Estimates from a network trained on simulations for materials that may not exist:

| compound | functional | remark | electron injection barrier [eV] |
|---|---|---|---|
| AlGaN$_2$(0001)–MgEr interface | ML-r2SCAN with HSE06 band edges | this method failed a lab check; 4f levels left out | 1.0 |
| AlN(000$\bar{1}$)–Zr$_2$Pd interface | ML-r2SCAN with HSE06 band edges | this method failed a lab check | 1.3 |
| Fe3Ge on InAlP2(001) | ML-r2SCAN with HSE06 band edges | this method failed a lab check | 1.0 |
| ZnTe(110)–YGa$_2$ interface | ML-r2SCAN with HSE06 band edges | this method failed a lab check | 0.9 |
| TiCu on Si(001), with segregated Al | ML-r2SCAN with HSE06 band edges | this method failed a lab check | 0.4 |
| Mo2C on Si(110), with segregated Sb | ML-r2SCAN with HSE06 band edges | this method failed a lab check | 0.3 |
| GaP(100)–VSb$_2$ interface | ML-r2SCAN with HSE06 band edges | this method failed a lab check | 1.3 |
| GaN(000$\bar{1}$)–AuCu$_3$ interface | ML-r2SCAN with HSE06 band edges | this method failed a lab check | 2.2 |
| NbCr2 on GaN(10-10) | ML-r2SCAN with HSE06 band edges | this method failed a lab check | 0.7 |
| InAs(100)–IrSn$_2$ interface | ML-r2SCAN with HSE06 band edges | this method failed a lab check | -0.3 |
| 6H-SiC(000$\bar{1}$)–MgIn interface | ML-r2SCAN with HSE06 band edges | this method failed a lab check | 1.7 |
| BAs(110)–ZrNi$_2$Si$_2$ interface | ML-r2SCAN with HSE06 band edges | this method failed a lab check | 1.5 |